Estimated by a model fitted to DFT

- HfO2 (space group Pca21), +3 state of substitutional Br on the O sublattice diffusing with a O vacancy, polar orthorhombic: ML-predicted HSE06 migration barrier 1.84 eV
- baddeleyite (ZrO2), P at an O site paired with a vacant O site: surrogate HSE06 binding energy for P_O(-1) + v_O(-1) → P_O–v_O(-2) 0.19 eV